Output of a DFT surrogate (not simulated directly).

We ran ML-r²SCAN+rVV10 on the (10-12) surface of MgV2O6 (P-31m) and found that its ionization energy is 7.75 eV.

We ran ML-r2SCAN meta-GGA on the MgGaAlSiAs4(100) surface (No. 82) and found that its ionization energy is 5.17 eV.

When the Cs4Sm3Eu4SbTe12(230) surface (No. 7) is calculated with ML-r²SCAN+rVV10 (remark: 4f levels left out), the ionization energy is 3.29 eV.

We ran ML-r2SCAN meta-GGA on the (001) surface of TiB2O5 (Pbcn) and found that its ionization energy is 8.05 eV.

We ran ML-r²SCAN+rVV10 on the Cs5KIn2Bi2As2(001) surface (No. 5) and found that its ionization energy is 2.20 eV.

We ran ML-r2SCAN meta-GGA on the CsYCdTe3(010) surface (No. 63) and found that its ionization energy is 2.90 eV.

When the C-type Tm2Si2O7(010) surface is calculated with ML-r2SCAN meta-GGA (remark: 4f levels left out), the ionization energy is 5.68 eV.

We ran ML-r2SCAN meta-GGA on the Gd2GeMoO7(100) surface (No. 14) and found that its ionization energy is 4.35 eV.

When the Na2Cd3Br4Cl4(100) surface (No. 40) is calculated with ML-r2SCAN meta-GGA, the ionization energy is 7.27 eV.

When the (131) surface of Na3TlSc2Te6 (C2/m) is calculated with ML-r2SCAN meta-GGA, the ionization energy is 5.03 eV.

When the (01-13) surface of Ba3Sr2Ca3I4N4 (P3m1) is calculated with ML-r2SCAN meta-GGA, the ionization energy is 3.43 eV.

When the (10-1) surface of Sr2GeSe4 (P21/m) is calculated with ML-r²SCAN+rVV10, the ionization energy is 4.45 eV.